Estimates, from a fitted model

Columns: ML-estimated volume per atom [Å³]; ML-estimated Young's modulus [GPa]; ML-estimated Debye temperature [K]; ML-estimated highest zone-center phonon frequency [wavenumbers]; ML-estimated enthalpy of formation [eV atom⁻¹]
KIn2H5N2O11: 11.2, 36.6, 299, 2946, -1.04
Sc3V2Al18: 16.5, 168, 531, 377, -0.34
Sn0.9Zr0.1O2: 11.9, 257, 549, 794, -2.16
RbAgCO3: 15.7, 35.6, 231, 1474, -1.42
Li2Mg3H10S3O18: 9.4, 63, 503, 3084, -1.80
Rb2EuAlSi4O12 (C2/c, No. 15): 15.1, 89, 402, 1133, -3.13
Na3ScS3: 22, 53, 346, 347, -1.65
PbAsH5Ge6O3: 16.7, 39.6, 224, 1825, -0.45
Mg5Al12Fe4Si6Se5 (P4/mmm, No. 123): 16.9, 136, 435, 423, -0.47
Cr0.77Zn0.23S: 17.9, 73, 315, 371, -0.86
NaLaO2: 16.0, 111, 380, 446, -2.96
Ag6SPbO8: 14.6, 51, 219, 873, -0.70
Dy2SnSe5: 24, 79, 230, 220, -1.46
Pr3Be3N5: 12.5, 203, 484, 910, -1.37
CuH3COF: 9.8, 31.4, 322, 3087, -0.83
Sm2Co2Pb: 22, 83, 215, 228, -0.32
Na3Cu8Se6: 18.4, 44.8, 206, 223, -0.48
KHfCl5: 29, 17.8, 156, 350, -2.18
LaCuHPbO5: 12.3, 120, 335, 1457, -1.76
GdC4NO10: 15.0, 38.4, 298, 2087, -1.59
Li2MnSn2Se6: 25, 37.9, 201, 319, -0.76
MgAlN3O2F5: 13.8, 43.2, 332, 1394, -1.98
LaTmSb: 30, 88, 214, 157, -1.02
K2Rb2Ga10O17 (C2/c, No. 15): 14.4, 92, 376, 844, -2.21